According to ML-r²SCAN, Os4GeSi5 (space group P21212, no. 18) has an electronic dielectric constant of 18.6. At the ML-r2SCAN with HSE06 band edges level, K on Ba's site in Ba2TiSi2O8 (space group P4bm) (remark: further charges may be stable) shows a (0/−) charge transition level above the VBM of 1.52 eV. According to ML-r2SCAN+rVV10, CuZn(110) deposited on PtSi(011) (MnP structure) (remark: this method failed a lab check) has a reversible work per unit area to separate the interface into two free surfaces of 2.43 J/m2. According to ML-GGA-PBEsol, MgBeBN (space group P63/mmc, no. 194) has a ΔHf of -0.66 eV/atom. At the ML model of the study of adsorption in HSE06 (starting from r2SCAN's structures) level, the (0001) surface of FeN (space group R3m) shows an Ead of H using HSE06 of -1.21 eV. At the ML-r²SCAN level, Zr2WRu5B2 (space group P4/mbm, no. 127) shows a Drude plasma frequency of 2.64 eV. According to ML-r²SCAN, GdBi (space group P4/mmm) has a Drude plasma frequency of 3.95 eV. According to ML-r²SCAN, KBiP2S6 (space group R3) has an electronic dielectric constant of 5.60. At the ML-r2SCAN, quasi-harmonic to first order level, NaInAs2O7 (space group C2/c) shows a direction-averaged linear expansion coefficient αL(300 K) computed with the r2SCAN functional of 8.9 ppm/K. At the ML-r²SCAN level, Sr4Mg2Fe2Si4O17 (space group Cmmm, no. 65) shows an average electron effective mass of 36 mₑ. At the ML-r2SCAN+U level, Y3Ta3NbInO16 (space group P-6m2) (remark: without LO-TO splitting) shows a highest Γ-point phonon frequency of 855 cm^-1. At the ML-r²SCAN level, Ti3ZnCoIr (space group P3m1, no. 156) shows a Drude plasma frequency of 1.89 eV. According to ML-r2SCAN+U+rVV10, the (100) surface of Sm2Gd2Cu2TiO10 (space group P21/c) has a γ_surf of 1.40 J/m2. According to ML-HSE, a-Se52Sb26Ge22 (remark: a learned potential made the glass) has an estimated bandgap energy with band tails omitted of 1.73 eV. According to ML-HSE06 + spin-orbit coupling, Al0.125Ga0.875N/In0.375Al0.1875Ga0.4375N on ZnO(0001) (remark: this method failed a lab check) has a VBO (Al0.125Ga0.875N relative to In0.375Al0.1875Ga0.4375N) of -0.23 eV. According to ML-r²SCAN, the InSi3N5 (100) surface (space group Pna21, no. 33) has a γ_surf of 2.03 J/m2. According to ML-r2SCAN with HSE06 band edges, a C self-interstitial (C_i) in Ga4C3 (space group R-3m, no. 166) (remark: further charges may be stable) has a (+/0) charge transition level above the VBM of 0.74 eV. According to ML-r²SCAN, the (321) surface of Zr5Ge2B (space group I4/mcm) has a work function φ of 3.70 eV. According to ML-HSE, Sr2Cr(CO3)F5 (space group P21/c, no. 14) has an estimated band gap Eg of 5.65 eV. According to ML-r2SCAN+rVV10, the FeCo(110) (Pm-3m)/BN(0001) (P63/mmc) interface (remark: this method failed a lab check) has a work per unit area to separate the interface into two free surfaces of 0.48 J/m2. According to ML-r²SCAN, Pd in Ir at 850 K has a GB segregation free energy of -0.33 eV. According to ML-r²SCAN, the Zr3SO2 (11-22) surface (space group P6322, no. 182) has a γ_surf of 1.48 J/m2. According to ML-HSE06 with spin-orbit coupling where it matters, over all directions, MnGeSe (space group R-3m) (carriers: electrons) has an average electron effective mass of 0.53 mₑ. According to ML-r2SCAN+U, a neutral O vacancy in Mn2CrTaO6 (space group R3) (O-rich) has a defect formation energy of 5.76 eV. According to ML-r2SCAN+rVV10, Ba10Pu2InSbS17 (space group Aea2, no. 41) has an average electron effective mass of 24.5 mₑ. According to ML-HSE, Mg on In's site in InAl2Sb3 (space group Cc) (remark: further charges may be stable) has a (0/−) charge transition level above the VBM of 0.02 eV. According to ML-r²SCAN, MnTa2Se4 (space group C2/m, no. 12) has a Drude plasma frequency of 1.63 eV. At the ML-r²SCAN level, a neutral Y vacancy in YCuZn (space group P-62m) (Y-rich) shows a defect formation energy of 2.90 eV. At the ML-r²SCAN level, Mg3TeSe2 (space group Cmc21, no. 36) shows an average electron effective mass of 0.216 mₑ. According to ML-r2SCAN+rVV10 with HSE06 band edges, Immm RbO(001) on I-42d CdGeAs2(100) has a VBO (RbO relative to CdGeAs2) of -0.29 eV. According to ML-r²SCAN, TbCoSi2 (space group Cmcm, no. 63) has a bulk elastic modulus of 133 GPa. At the ML-r²SCAN level, Zr3Ti4Hf13 (space group P4/mmm, no. 123) shows an estimated band gap Eg of 0.00 eV.